Estimates for ideal, clean interfaces

With ML-r2SCAN+rVV10, we obtain for RuAl(111) grown on Ag₃Sn(001) a work of separation of 3.2 J m-2.